Ag2ZnSnSe3S [P1], (120) surface by ML-r2SCAN+rVV10 -> specific surface energy 0.50 J/m²
Sr$_{4}$Ca$_{2}$Ga$_{2}$SiRh$_{18}$(211) [Fm$\bar{3}$m] by ML-GGA-PBEsol -> work function 3.63 eV
a-Ga$_{0.95}$La$_{0.05}$O$_{x}$N$_{y}$ (N/(N+O) = 0.37) by an ML model of a learned potential -> density 4.59 g/cm3
amorphous Hf81La13Mn6 oxide by ML-r²SCAN (remark: a learned potential made the glass) -> dielectric constant κ (static) 19.8
Rh2IrNi [P4/mmm] by ML-r²SCAN -> plasma frequency ω$_{p}$ 6.75 eV
Rb2Cu2HfTe4 [C222], temperature: 300 by ML-r2SCAN+rVV10 -> lattice contribution to the thermal conductivity at 300 K (directional average, single isotope per element, r2SCAN + BTE) 0.93 W m-1 K-1
C$_{5}$H$_{8}$As$_{10}$ [P2$_{1}$] by ML-HSE -> predicted band gap 2.35 eV
cesium rubidium oxide CsRbO [R3m] by ML-r2SCAN+rVV10 -> average electron effective mass 0.40 mₑ
ZnCdSe (43.75% Zn)/Al$_{0.75}$Ga$_{0.25}$As$_{0.4375}$Sb$_{0.5625}$ heterojunction on a (110) AlSb substrate by ML-HSE06+SOC (remark: this method failed a lab check) -> CBO (Al$_{0.75}$Ga$_{0.25}$As$_{0.4375}$Sb$_{0.5625}$ relative to Zn$_{0.4375}$Cd$_{0.5625}$Se) 0.87 eV
cubic TaC(100) grown on orthorhombic W$_{2}$C(010) by ML-r2SCAN+rVV10 (remark: this method failed a lab check) -> ideal work of separation 4.29 J/m²
a-La$_{0.55}$Zr$_{0.32}$Al$_{0.13}$O$_{1.66}$ by ML-r²SCAN (remark: a learned potential made the glass) -> dielectric constant κ (static) 23.3
intermetallic Ti$_{5}$MoPt$_{2}$ [P6$_{3}$/mmc] by ML-r²SCAN -> shear modulus 71 GPa
CdInF5 [C2/c] by ML-PBE0 (remark: without LO-TO splitting) -> highest-frequency Γ mode without LO–TO splitting 571 cm^-1
Si$_{0.7}$N$_{0.3}$O$_{2.15}$/4H-SiC by ML-r2SCAN with hybrid band edges (remark: a learned potential made the glass; this method failed a lab check) -> CBO (Si$_{0.7}$N$_{0.3}$O$_{2.15}$ relative to 4H-SiC) 2.67 eV
ordered Mg$_{0.8}$Zn$_{0.2}$Se(310) [I4/m] by ML-r2SCAN+rVV10 -> ionization potential 5.40 eV
RbAgY2F8 [P21/m] by ML-HSE -> predicted band gap 5.26 eV